Compound  Space group  System  Functional  Work function [eV]
tetragonal Sc3ZrPd2 intermetallic  P4/mmm, No. 123  (3 1 2) slab  ML-DFT-r2SCAN  3.4